1. amorphous SiO2/HfO2 gate stack with 50% P–50% Zr oxide dipole layer: ML-r2SCAN (remark: a learned potential made the glass; this method failed a lab check; the HfO2 is largely crystalline) ΔVt -0.29 V
2. amorphous SiO2/HfO2 gate stack with 50% Be–50% Nb oxide dipole layer: ML-r2SCAN (remark: a learned potential made the glass; this method failed a lab check; the HfO2 is largely crystalline) ΔVt -0.03 V
3. amorphous SiO2/HfO2 gate stack with 3.6×10¹⁴ cations/cm² in its TiO_x dipole layer: ML-r2SCAN (remark: a learned potential made the glass; this method failed a lab check; the HfO2 is largely crystalline) ΔVt -0.09 V
4. amorphous SiO2/HfO2 gate stack with 75% Y–25% Yb oxide dipole layer: ML-r2SCAN (remark: a learned potential made the glass; this method failed a lab check; the HfO2 is largely crystalline) ΔVt -0.36 V
5. amorphous SiO2/HfO2 gate stack with 75% Sm–25% La oxide dipole layer: ML-r2SCAN (remark: a learned potential made the glass; this method failed a lab check; the HfO2 is largely crystalline) ΔVt -0.54 V
6. amorphous SiO2/HfO2 gate stack with 50% Na–50% W oxide dipole layer: ML-r2SCAN (remark: a learned potential made the glass; this method failed a lab check; the HfO2 is largely crystalline) ΔVt -1.01 V
7. amorphous SiO2/HfO2 gate stack with 75% Eu–25% W oxide dipole layer: ML-r2SCAN (remark: a learned potential made the glass; this method failed a lab check; the HfO2 is largely crystalline) ΔVt -0.33 V
8. amorphous SiO2/HfO2 with an oxide layer of 75% Ra and 25% Ce: ML-r2SCAN (remark: a learned potential made the glass; this method failed a lab check; the HfO2 is largely crystalline) ΔVt -0.91 V
9. amorphous SiO2/HfO2 gate stack with 75% Ca–25% Lu oxide dipole layer: ML-r2SCAN (remark: a learned potential made the glass; this method failed a lab check; the HfO2 is largely crystalline) ΔVt -0.74 V
10. amorphous SiO2/HfO2 gate stack with 75% Pa–25% B oxide dipole layer: ML-r2SCAN (remark: a learned potential made the glass; this method failed a lab check; the HfO2 is largely crystalline) ΔVt -0.23 V
11. amorphous SiO2/HfO2 with a mixed-oxide dipole layer (50% Pr, 50% Ca, 3.6×10¹⁴ cations/cm²): ML-r2SCAN (remark: a learned potential made the glass; this method failed a lab check; the HfO2 is largely crystalline) ΔVt -0.79 V
12. amorphous SiO2/HfO2 with an oxide layer of 75% U and 25% Sn: ML-r2SCAN (remark: a learned potential made the glass; this method failed a lab check; the HfO2 is largely crystalline) ΔVt -0.19 V
13. amorphous SiO2/HfO2 gate stack with 75% Cs–25% Pb oxide dipole layer: ML-r2SCAN (remark: a learned potential made the glass; this method failed a lab check; the HfO2 is largely crystalline) ΔVt -1.96 V
14. amorphous SiO2/HfO2 gate stack with 75% Pb–25% Y oxide dipole layer: ML-r2SCAN (remark: a learned potential made the glass; this method failed a lab check; the HfO2 is largely crystalline) ΔVt -0.80 V
15. amorphous SiO2/HfO2 with an oxide layer of 75% Y and 25% Tl: ML-r2SCAN (remark: a learned potential made the glass; this method failed a lab check; the HfO2 is largely crystalline) ΔVt -0.62 V
16. amorphous SiO2/HfO2 with an oxide layer of 75% Ga and 25% Al: ML-r2SCAN (remark: a learned potential made the glass; this method failed a lab check; the HfO2 is largely crystalline) ΔVt 0.15 V
17. amorphous SiO2/HfO2 with a mixed-oxide dipole layer (50% Nd, 50% W, 3.6×10¹⁴ cations/cm²): ML-r2SCAN (remark: a learned potential made the glass; this method failed a lab check; the HfO2 is largely crystalline) ΔVt -0.35 V
18. amorphous SiO2/HfO2 with an oxide layer of Tb: ML-r2SCAN (remark: a learned potential made the glass; this method failed a lab check; the HfO2 is largely crystalline) ΔVt -0.41 V
19. amorphous SiO2/HfO2 gate stack with 75% Cs–25% Sr oxide dipole layer: ML-r2SCAN (remark: a learned potential made the glass; this method failed a lab check; the HfO2 is largely crystalline) ΔVt -2.06 V
20. amorphous SiO2/HfO2 gate stack with 50% Sc–50% Ti oxide dipole layer: ML-r2SCAN (remark: a learned potential made the glass; this method failed a lab check; the HfO2 is largely crystalline) ΔVt -0.07 V
21. amorphous SiO2/HfO2 gate stack with 75% Ba–25% Ga oxide dipole layer: ML-r2SCAN (remark: a learned potential made the glass; this method failed a lab check; the HfO2 is largely crystalline) ΔVt -1.06 V
22. amorphous SiO2/HfO2 with an oxide layer of 75% Ac and 25% Gd: ML-r2SCAN (remark: a learned potential made the glass; this method failed a lab check; the HfO2 is largely crystalline) ΔVt -0.58 V
23. amorphous SiO2/HfO2 with an oxide layer of 50% Te and 50% Y: ML-r2SCAN (remark: a learned potential made the glass; this method failed a lab check; the HfO2 is largely crystalline) ΔVt -0.51 V
24. amorphous SiO2/HfO2 gate stack with 50% Pr–50% Y oxide dipole layer: ML-r2SCAN (remark: a learned potential made the glass; this method failed a lab check; the HfO2 is largely crystalline) ΔVt -0.53 V
25. amorphous SiO2/HfO2 gate stack with 50% Sm–50% Tb oxide dipole layer: ML-r2SCAN (remark: a learned potential made the glass; this method failed a lab check; the HfO2 is largely crystalline) ΔVt -0.46 V
26. amorphous SiO2/HfO2 with an oxide layer of 75% Ce and 25% Sm: ML-r2SCAN (remark: a learned potential made the glass; this method failed a lab check; the HfO2 is largely crystalline) ΔVt -0.48 V
27. amorphous SiO2/HfO2 gate stack with 75% Ag–25% Pb oxide dipole layer: ML-r2SCAN (remark: a learned potential made the glass; this method failed a lab check; the HfO2 is largely crystalline) ΔVt -0.93 V
28. amorphous SiO2/HfO2 with an oxide layer of 75% W and 25% Ti: ML-r2SCAN (remark: a learned potential made the glass; this method failed a lab check; the HfO2 is largely crystalline) ΔVt -0.19 V
29. amorphous SiO2/HfO2 gate stack with 3.6×10¹⁴ cations/cm² in its BiO_x dipole layer: ML-r2SCAN (remark: a learned potential made the glass; this method failed a lab check; the HfO2 is largely crystalline) ΔVt -0.72 V
30. amorphous SiO2/HfO2 gate stack with 75% Sr–25% Sb oxide dipole layer: ML-r2SCAN (remark: a learned potential made the glass; this method failed a lab check; the HfO2 is largely crystalline) ΔVt -0.97 V
31. amorphous SiO2/HfO2 gate stack with 75% Sr–25% U oxide dipole layer: ML-r2SCAN (remark: a learned potential made the glass; this method failed a lab check; the HfO2 is largely crystalline) ΔVt -0.75 V
32. amorphous SiO2/HfO2 gate stack with 75% Ge–25% Sm oxide dipole layer: ML-r2SCAN (remark: a learned potential made the glass; this method failed a lab check; the HfO2 is largely crystalline) ΔVt -0.17 V